TaIrCu4 in F-43m by ML-DFT-r2SCAN -> predicted E$_{g}$ 0.00 eV
As$_{3}$N$_{5}$ in C2/c, #15, (110) slab, from the bulk band edges by ML-DFT-r2SCAN -> ionization potential 5.83 eV
KGdHfO$_{4}$ in Cmcm, #63, (151) slab by ML-DFT-r2SCAN -> ionization potential 4.76 eV
NiMoO4 in P-1 by ML-r²SCAN+U (remark: without LO-TO splitting) -> highest optical phonon frequency at Γ 934 cm⁻¹
Sr2Fe2OTe2F2 in I4/mmm by ML-DFT-r2SCAN (remark: without LO-TO splitting) -> highest optical phonon frequency at Γ 378 cm⁻¹
Zr$_{3}$CoSn$_{9}$Te$_{4}$ in R$\bar{3}$m, #166 by ML-r²SCAN+rVV10, from the Fermi surface -> average Drude plasma frequency 2.79 eV
Ge2BiTe3S in C2 by ML-r²SCAN+rVV10 -> predicted E$_{g}$ 0.37 eV
Tl$_{2}$TiF$_{6}$ in P$\bar{3}$m1, #164 by ML-DFT-r2SCAN -> optical permittivity ε$_{opt}$ 3.14